Surrogate-model predictions

- 4H-SiC (P63mc), Be on C's site next to Nb on Si's site: ML-HSE06 binding energy (positive if they attract) (Be_C(-2) + Nb_Si(+1) → Be_C–Nb_Si(-1)) 2.08 eV
- ferroelectric orthorhombic hafnium oxide, cadmium–silicon defect pair (Cd_Hf–Si_Hf): surrogate HSE06 (remark: shallow levels aren't counted) transition level above valence band (-2/-3) 5.33 eV